1. cubic Al4SbP3 [P-43m, no. 215], aluminum vacancy migration, ion charge: 3, path: the easiest: ML-HSE06 on a learned potential's paths diffusion energy barrier 1.47 eV
2. SrSiO3 [P212121], Sr migration by the vacancy mechanism, charge: 2, path: the easiest: ML-r2SCAN on a learned potential's paths diffusion energy barrier 1.23 eV
3. HoAuS2 [R-3m], Ho migration by the interstitial mechanism, charge: 2, path: the easiest: ML-r2SCAN+rVV10 on a learned potential's paths diffusion energy barrier 1.48 eV
4. trigonal BaMnV2O8 [P-3, no. 147], barium vacancy migration, ion charge: 2, path: the easiest: ML-r2SCAN on a learned potential's paths diffusion energy barrier 2.35 eV
5. orthorhombic Sc5NS4 [Immm, no. 71], nitrogen vacancy migration, path: the easiest: ML-r2SCAN on a learned potential's paths diffusion energy barrier 2.75 eV
6. orthorhombic MgW2O5 [Cmcm, no. 63], magnesium vacancy migration, ion charge: 2, path: the easiest: ML-HSE06 on a learned potential's paths diffusion energy barrier 1.09 eV
7. Co3Pt [Pm-3m], Co migration by the vacancy mechanism, path: the easiest: ML-r2SCAN on a learned potential's paths diffusion energy barrier 0.94 eV
8. Gd2IrMg [P21/m], Gd migration by the vacancy mechanism, path: the easiest: ML-r2SCAN on a learned potential's paths diffusion energy barrier 0.97 eV
9. orthorhombic Ra2Ta2O7 [Cmcm, no. 63], oxygen vacancy migration, ion charge: -2, path: the easiest: ML-r2SCAN on a learned potential's paths diffusion energy barrier 0.92 eV
10. tetragonal BaCa3Ti4O12 [P4/mmm, no. 123], barium vacancy migration, ion charge: 2, path: the easiest: ML-r2SCAN on a learned potential's paths diffusion energy barrier 4.55 eV
11. Cu16S7 [I-43m], S migration by the interstitial mechanism, path: the easiest: ML-r2SCAN on a learned potential's paths diffusion energy barrier 0.53 eV
12. RbZnGaSe3 [Cm], Rb migration by the interstitial mechanism, charge: 1, path: the easiest: ML-r2SCAN+rVV10 on a learned potential's paths diffusion energy barrier 0.26 eV
13. hexagonal ZrB2 [P6/mmm, no. 191], boron vacancy migration, path: the easiest: ML-r2SCAN on a learned potential's paths diffusion energy barrier 2.02 eV
14. Hf3Zr9Se6O4 [C2/m], O migration by the interstitial mechanism, path: the easiest: ML-r2SCAN on a learned potential's paths diffusion energy barrier 1.70 eV
15. hexagonal CaHf2N3 [P63/mmc, no. 194], diffusion of interstitial calcium, path: the easiest: ML-r2SCAN on a learned potential's paths diffusion energy barrier 0.96 eV
16. cubic LuSc2Te3 [Fm-3m, no. 225], tellurium vacancy migration, path: the easiest: ML-r2SCAN on a learned potential's paths diffusion energy barrier 1.34 eV
17. bcc V, vanadium vacancy migration, path: the easiest: ML-r2SCAN on a learned potential's paths diffusion energy barrier 0.50 eV
18. monoclinic Li2SiS3 [Cc, no. 9], lithium vacancy migration, ion charge: 3, path: the easiest: ML-HSE06 on a learned potential's paths diffusion energy barrier 0.38 eV
19. orthorhombic BiAlTe [Pnma, no. 62], diffusion of interstitial tellurium, path: the easiest: ML-r2SCAN+rVV10 on a learned potential's paths diffusion energy barrier 0.49 eV
20. Ba5HgTa24O66 [P321], Hg migration by the interstitial mechanism, charge: 3, path: the easiest: ML-r2SCAN+rVV10 on a learned potential's paths diffusion energy barrier 1.06 eV
21. Sc12Ti6B3N23 [P-1], B migration by the interstitial mechanism, charge: 3, path: the easiest: ML-HSE06 on a learned potential's paths diffusion energy barrier 1.63 eV
22. monoclinic Ba7Sr5Mo4N16 [P21, no. 4], diffusion of interstitial barium, ion charge: 3, path: the easiest: ML-HSE06 on a learned potential's paths diffusion energy barrier 0.60 eV
23. orthorhombic MgGa2TiO6 [Pna21, no. 33], diffusion of interstitial gallium, ion charge: 2, path: the easiest: ML-r2SCAN on a learned potential's paths diffusion energy barrier 1.05 eV
24. cubic La11Os4 [Fm-3m, no. 225], lanthanum vacancy migration, path: the easiest: ML-r2SCAN on a learned potential's paths diffusion energy barrier 0.69 eV
25. Ti2GeSi [P21/m], Ge migration by the vacancy mechanism, path: the easiest: ML-r2SCAN on a learned potential's paths diffusion energy barrier 0.72 eV
26. Al5Sn4Ge6As5 [C2/m], As migration by the interstitial mechanism, path: the easiest: ML-HSE06 on a learned potential's paths diffusion energy barrier 0.68 eV
27. monoclinic LaAs5 [P21/m, no. 11], lanthanum vacancy migration, ion charge: 3, path: the easiest: ML-HSE06 on a learned potential's paths diffusion energy barrier 1.51 eV
28. orthorhombic BeSiAsP [I212121, no. 24], diffusion of interstitial silicon, ion charge: 3, path: the easiest: ML-r2SCAN on a learned potential's paths diffusion energy barrier 0.70 eV
29. CdCaV2O7 [Pnma], Ca migration by the vacancy mechanism, charge: 2, path: the easiest: ML-r2SCAN on a learned potential's paths diffusion energy barrier 1.46 eV
30. hexagonal Mo3O4 [P63/m, no. 176], diffusion of interstitial oxygen, path: the easiest: ML-r2SCAN+rVV10 on a learned potential's paths diffusion energy barrier 1.04 eV
31. rhombohedral KHoS2 [R-3m, no. 166], sulfur vacancy migration, ion charge: -2, path: the easiest: ML-r2SCAN on a learned potential's paths diffusion energy barrier 1.52 eV
32. orthorhombic Cu3(CoO3)2 [Pnnm, no. 58], copper vacancy migration, ion charge: 2, path: the easiest: ML-r2SCAN+U on a learned potential's paths diffusion energy barrier 1.00 eV